Compound  Space group  Case  Functional  Remark  Result
Mn₂Cr₂SiPd₆  P1  -  ML-r2SCAN  -  estimated band gap 0.00 eV
Mg3NiSb  P63/m  (11-22) surface  ML-LDA  -  work function 3.90 eV
platinum dialuminide (PtAl₂)  Fm-3m  -  ML-r2SCAN  -  formation energy -0.95 eV per atom
LiF(001) with a Zn(0001) overlayer  -  -  ML-r2SCAN+rVV10  this method failed a lab check  work of separation 0.28 J/m²